Machine-learning estimates, not calculations

crystal; theory; work of separation [J/m²]
β′-TaRu(101) on top of cubic FeNi3(100); ML-predicted r²SCAN+rVV10; 5.01